Machine-learning estimates, not calculations

| compound | method | interface separation energy [J/m²] |
|---|---|---|
| Pmmn TaNi3(100) on Pmmn Cu3Ge(100) | estimated r²SCAN+rVV10 | 4.02 |
| cubic Sr₃SnO(110) deposited on C49 ZrSi₂(001) | estimated r²SCAN+rVV10 | 1.02 |